Surrogate-model predictions

ZrO2 (P42/nmc), Ag migration by the interstitial mechanism, tetragonal, charge 0 | ML-predicted DFT (r2SCAN) | migration barrier 1.37 eV
wurtzite gallium(III) nitride (P6₃mc), arsenic–sodium defect pair (AsN–NaGa) | ML-hybrid DFT (HSE06) | complex binding energy (positive = bound) for As_N⁰ + Na_Ga⁻² -> (As_N-Na_Ga)⁻² -0.04 eV
monoclinic hafnium dioxide, substitutional calcium impurity at the hafnium site next to vanadium in an interstitial position | ML-hybrid DFT (HSE06) (remark: shallow levels aren't counted) | ε(-1/-2) − Ev 4.55 eV
β-gallia (C2/m), indium–zinc defect pair (InGa–ZnGa) | ML-hybrid DFT (HSE06) (remark: shallow levels aren't counted) | ε(+1/0) − Ev 0.65 eV
sapphire (aluminium oxide), potassium–lanthanum defect pair (KAl–LaAl) | ML-predicted hybrid DFT (HSE06) | complex binding energy (positive = bound) for Fermi energy at the conduction band edge 0.41 eV
elemental silicon-I, chlorine–cobalt defect pair (Clᵢ–Coᵢ) | ML-hybrid DFT (HSE06) | complex binding energy (positive = bound) for Clᵢ⁺¹ + Coᵢ⁺¹ -> (Clᵢ-Coᵢ)⁺² 0.01 eV
bixbyite indium sesquioxide (Ia3̄), sulfur–lithium defect pair (S_O–Liᵢ) | ML-hybrid DFT (HSE06) | complex binding energy (positive = bound) for S_O⁺² + Liᵢ⁺¹ -> (S_O-Liᵢ)⁺³ -0.49 eV
4H-SiC (P63mc), vanadium (V, which isn't a vacancy) on Si's site next to vanadium (V, which isn't a vacancy) on Si's site | ML-predicted hybrid DFT (HSE06) | complex binding energy (positive = bound) for vanadium_Si⁻¹ + vanadium_Si⁰ -> (vanadium_Si-vanadium_Si)⁻¹ 0.41 eV
Si2N2O (Cmc21), Nb on Si's site next to Zn on Si's site | surrogate hybrid DFT (HSE06) | complex binding energy (positive = bound) for Nb_Si⁻¹ + Zn_Si⁻² -> (Nb_Si-Zn_Si)⁻³ -1.11 eV
rutile stannic oxide, vacancy–cobalt defect pair (V_O–Coᵢ) | estimated hybrid DFT (HSE06) | complex binding energy (positive = bound) for V_O⁺² + Coᵢ⁺¹ -> (V_O-Coᵢ)⁺³ -0.38 eV
InP (indium(III) phosphide) (F4̄3m), Ptᵢ diffusion, zinc-blende, +1 charge state | ML-DFT (r2SCAN) | migration barrier 0.65 eV
cubic gallium(III) arsenide, nitrogen–yttrium defect pair (NAs–YGa) | ML-estimated hybrid DFT (HSE06) | complex binding energy (positive = bound) for Fermi energy at mid-gap 0.69 eV
cubic scandium(III) oxide (Ia3̄), gallium–tin defect pair (GaO–SnSc) | surrogate hybrid DFT (HSE06) | complex binding energy (positive = bound) for neutral pair from neutral constituents 2.78 eV
HfZrO₄ (hafnium zirconate) (Pc), iodine–manganese defect pair (IO–MnZr), ordered alloy phase | ML-estimated hybrid DFT (HSE06) (remark: shallow levels aren't counted) | ε(-2/-4) − Ev 5.26 eV
wurtzite aluminium nitride, chlorine–hydrogen defect pair (Cl_N–Hᵢ) | ML-estimated hybrid DFT (HSE06) (remark: shallow levels aren't counted) | Ec − ε(+1/-1) 0.21 eV
GeO₂ (germanium oxide) (P4₂/mnm), Gaᵢ diffusion, rutile, +1 charge state | ML-predicted DFT (r2SCAN) | migration barrier 0.59 eV
ZnSe (zinc(II) selenide) (F4̄3m), Sbᵢ diffusion, zinc-blende, -1 charge state | estimated hybrid DFT (HSE06) | migration barrier 0.78 eV
low quartz (silicon dioxide), copper–hydrogen defect pair (Cuᵢ–Hᵢ) | ML-hybrid DFT (HSE06) | complex binding energy (positive = bound) for Cuᵢ⁺¹ + Hᵢ⁺¹ -> (Cuᵢ-Hᵢ)⁺² -1.08 eV
Cu₂O (dicopper oxide) (Pn3̄m), sodium–tellurium defect pair (NaCu–TeO) | ML-estimated hybrid DFT (HSE06) (remark: shallow levels aren't counted) | ε(+2/+1) − Ev 0.34 eV
Y₃Al₅O₁₂ (yttrium aluminum garnet) (Ia3̄d), sulfur–vacancy pair moving on the oxygen sublattice, garnet, +2 charge state | ML-estimated hybrid DFT (HSE06) | migration barrier 1.76 eV
wurtzite zinc(II) oxide (P6₃mc), molybdenum–sulfur defect pair (MoZn–SO) | ML-estimated hybrid DFT (HSE06) (remark: shallow levels aren't counted) | ε(+3/+2) − Ev 0.83 eV
β-trisilicon tetranitride (P6₃/m), yttrium–oxygen defect pair (Y_Si–Oᵢ) | ML-estimated hybrid DFT (HSE06) | complex binding energy (positive = bound) for neutral pair from neutral constituents 1.24 eV
B1 magnesia, niobium–zirconium defect pair (NbMg–ZrMg) | surrogate hybrid DFT (HSE06) | complex binding energy (positive = bound) for Nb_Mg⁰ + Zr_Mg⁰ -> (Nb_Mg-Zr_Mg)⁰ 0.8 eV
cubic diamond (carbon), cobalt–scandium defect pair (CoC–ScC) | ML-predicted hybrid DFT (HSE06) | complex binding energy (positive = bound) for neutral pair from neutral constituents 3.57 eV
rutile titania, fluorine–zirconium defect pair (FO–ZrTi) | ML-estimated hybrid DFT (HSE06) | complex binding energy (positive = bound) for F_O⁺¹ + Zr_Ti⁰ -> (F_O-Zr_Ti)⁺¹ -0.09 eV
Ge (germanium) (Fd3̄m), Pᵢ diffusion, diamond-cubic, +3 charge state | surrogate DFT (r2SCAN) | migration barrier 1.16 eV
rhombohedral LaAlO3 (R-3c), Lu on La's site next to a vacancy of Al | surrogate hybrid DFT (HSE06) | complex binding energy (positive = bound) for Lu_La⁰ + V_Al⁻³ -> (Lu_La-V_Al)⁻³ 0.12 eV
GaP (gallium(III) phosphide) (F4̄3m), Ptᵢ diffusion, zinc-blende, neutral | ML-predicted DFT (r2SCAN) | migration barrier 0.69 eV